Estimated by a model fitted to DFT

compound; space group; system; theory; association energy for (N_O–N_O)^+6 from N_O^+2 + N_O^+4 (positive = bound) [eV]
monoclinic HfO2; P21/c, No. 14; N–N complex (NO–NO); surrogate HSE06; 1.37